Q: What does ML-r2SCAN+rVV10 give for La6Si3Te2S (space group P2)?
A: The interband ε2 at 0.75 eV is 17.